Learned estimates of DFT results for known or invented materials.

orthorhombic RbLiHfS3 (space group Cmcm), (011) surface plane; ML-r²SCAN+rVV10; IP: 5.31 eV
NiHf3S6 (space group P31m), (11-20) surface; ML-r²SCAN+rVV10; IP: 5.33 eV
monoclinic Cu2Ni5Pt2Al2O14 (space group C2/c), (100) surface plane; ML-r²SCAN+U+rVV10; IP: 5.76 eV
rhombohedral RbSmO2 (space group R-3m), (0001) surface plane; ML-r²SCAN+D4 (remark: 4f levels left out); IP: 1.79 eV
triclinic BaCu2SiSeS3 (space group P1), (01-1) surface plane; ML-r²SCAN+rVV10; IP: 4.67 eV
CsNaIn2BiTe4Au3 (space group C2), (26-1) surface; ML-r²SCAN+rVV10; IP: 4.74 eV
orthorhombic Hf2O3S (space group Pcca), (010) surface plane; ML-r2SCAN; IP: 7.22 eV
tetragonal Sr2YW2O8(AsO4) (space group I41/a), (001) surface plane; ML-r²SCAN+rVV10; IP: 7.46 eV